Estimates, from a fitted model

Columns: ML-estimated shear modulus G [GPa]; ML-estimated bulk modulus [GPa]; ML-estimated Debye temperature θ_D [kelvin]
Ni$_4$Sb$_{3.16}$Sn$_{8.84}$ is 38.0 83 244
Sn$_2$Yb$_3$ is 25.9 48.2 187
C$_2$Hf$_3$Si (P6$_3$/mmc, no. 194) is 134 197 461
GdSi$_{3.96}$Zn$_{0.64}$Al$_{7.36}$ is 43.9 83 417
Cu0.94Pt0.06 is 52 152 331
Y$_2$Si$_2$S$_7$ is 24.4 51 316
YB$_2$Te$_2$ is 30.5 45.7 251
Ce$_{0.3}$La$_{0.7}$C$_{0.98}$ is 34.1 71 266
ReNbTi is 71 223 330
TiZnSb$_2$Fe$_2$ is 50.1 100 315
KSrF3 (Pm-3m) is 22.6 43.6 336
Ge$_{1.4}$Fe$_{0.6}$O$_3$ is 55 125 468
InNaSe$_8$N$_4$ is 9.0 18.5 165
Cr0.42Ni4Sb8.1Sn3.9 is 40.8 77 249
MnGe$_2$ is 60 93 390
Nb$_3$In$_4$ is 62 119 291
AgSe2 is 15.7 56 186
Fe$_{2.608}$S$_{0.1}$Ni$_{0.382}$O$_{3.9}$ is 56 175 499
ZrMo0.8Nb0.2Fe (P63/mmc) is 55 163 324
HfGe$_2$PtO$_8$ is 77 181 442
Ti$_3$SiB (Cmcm, no. 63) is 112 157 631
Ba0.93K0.07Co2As2 is 41.3 66 294
Sr3TiAs2O9 is 46.5 95 408
AlNaGe$_3$O$_8$ is 37.9 78 449